Machine-learning estimates, not calculations

estimated HSE06 run on anatase TiO2 [I41/amd], H_i-Mn_i complex (remark: shallow levels aren't counted) finished: +4/+3 transition level relative to the CBM (downward) = 1.73 eV
surrogate HSE06 run on α-quartz SiO2 [P3221], Ag_Si-N_i complex (remark: shallow levels aren't counted) finished: energy of the -2/-3 transition below the conduction band bottom = 1.68 eV